trigonal Cu2RhY3 (P-3m1); ML-r²SCAN; quasi-static Q_LSPR (−ε1/ε2) at 633 nm: 0.29
tetragonal SnScZr (P4/nmm); ML-r²SCAN; density of states at the Fermi energy: 0.606 per eV per atom
SrAu2AsGe (P4/nmm); ML-r²SCAN; Ranganathan–Ostoja-Starzewski anisotropy index: 0.261
monoclinic La4AsP2Se (P2/m); ML-r2SCAN+rVV10; negative ratio of transverse to axial strain: 0.250
BaCuNi3O8 (Pbcn); ML-r2SCAN+U and HSE06; maximum IR mode intensity: 1368 km/mol
NaBiGeS4 (I-4m2); ML-r²SCAN; average volume per atom: 24.5 Å³ per atom
tetragonal RuLa3N5 (I4/mcm); ML-r²SCAN; reflectivity (550 nm): 35.3 %
orthorhombic Ga2Cu2Mg (Pmmn); ML-r²SCAN; wavelength at the reflectance minimum: 560 nm
Y2OsCuB (P4/mmm); ML-r²SCAN; Pugh's ductility index (B/G): 2.07
triclinic C9H15NO7S (P1); ML-r²SCAN; maximum IR mode intensity: 1981 km/mol
triclinic CrZnTeF5 (P1); ML-r2SCAN+U; estimated V(dE_g/dV): 0.83 eV
Cr3Sb (Im-3m); ML-r²SCAN; average elastic wave velocity vm: 3.07 km/s